ML estimates for possibly hypothetical materials.

compound	symmetry	functional	κ_ph,min [W/m·K]
Cs₂RbAs₂Cl₉	P3̄m1	ML-r²SCAN+rVV10	0.403
Li₂GeSe₂S	Cmc2₁	ML-DFT (r2SCAN)	0.574